Estimates for ideal, clean interfaces

cubic ScNiSb(100)/orthorhombic Ba<sub>3</sub>P<sub>4</sub>(110) junction
functional: estimated r²SCAN+rVV10
work of separation W<sub>sep</sub>: 1.34 J/m²

hexagonal ZrB<sub>2</sub>(10-11)/rhombohedral TlBiTe<sub>2</sub>(10-14) junction
functional: estimated r²SCAN+rVV10
remark: this method failed a lab check: work of separation
work of separation W<sub>sep</sub>: 1.51 J/m²

orthorhombic BaCu<sub>2</sub>S<sub>2</sub>(001)/SnSe(100) (Pnma) junction
functional: estimated r²SCAN+rVV10
work of separation W<sub>sep</sub>: 0.69 J/m²

tetragonal FePd(001)/cubic GeTe(110) junction
functional: estimated r²SCAN+rVV10
remark: this method failed a lab check: work of separation
work of separation W<sub>sep</sub>: 1.89 J/m²

cubic Co<sub>2</sub>FeSi(110)/hexagonal WS<sub>2</sub>(0001) junction
functional: estimated r²SCAN+rVV10
remark: this method failed a lab check: work of separation
work of separation W<sub>sep</sub>: 0.87 J/m²

cubic Ni(100)/cubic LiZnN(100) junction
functional: estimated r²SCAN+rVV10
remark: this method failed a lab check: work of separation
work of separation W<sub>sep</sub>: 1.86 J/m²

Fm-3m BaO(100) on F-43m ZnSe(110)
functional: estimated r²SCAN+rVV10
work of separation W<sub>sep</sub>: 0.63 J/m²

cubic GaSb(110)/rhombohedral Ca<sub>2</sub>PI(10-14) junction
functional: estimated r²SCAN+rVV10
work of separation W<sub>sep</sub>: 0.52 J/m²

cubic Al(110)/triclinic Te<sub>3</sub>SeO<sub>8</sub>(001) junction
functional: estimated r²SCAN+rVV10
remark: this method failed a lab check: work of separation
work of separation W<sub>sep</sub>: 0.62 J/m²

P6/mmm LaZn5(0001) on R-3m Ba2PCl(0001)
functional: estimated r²SCAN+rVV10
remark: this method failed a lab check: work of separation
work of separation W<sub>sep</sub>: 0.49 J/m²

Nb(110)/YPO<sub>4</sub>(100) (zircon structure) interface
functional: estimated r²SCAN+rVV10
remark: this method failed a lab check: a work of adhesion's change between two substrates
work of separation W<sub>sep</sub>: 1.2 J/m²

tetragonal MoSi<sub>2</sub>(110)/hexagonal Nb<sub>2</sub>AlC(0001) junction
functional: estimated r²SCAN+rVV10
work of separation W<sub>sep</sub>: 4.96 J/m²